# Predictions of a model fitted to DFT for known or invented materials (not calculations)

Calculations on the (010) surface plane of monoclinic GeK₃Se₃ (No. 12) with ML-r²SCAN+rVV10 yield a surface formation energy of 0.4 J/m².
Calculations on TaNiS₂ (2L) with ML-r²SCAN+rVV10 (remark: this method failed a lab check) yield an interlayer separation energy of 0.38 J/m².
Calculations on amorphous 53.9Al₂O₃–20Y₂O₃–26.1TiO₂ (mol%) with ML-r²SCAN with HSE06's shift (remark: a learned potential made the glass; this method failed a lab check) yield a predicted optical band gap Eg from the Tauc plot of 4.5 eV.
With ML-RPBE, we obtain for the (0001) surface plane of trigonal Mo₂Pd₂S₆Sc₅ (No. 156) an E_ads(Cl) from RPBE of -0.3 eV.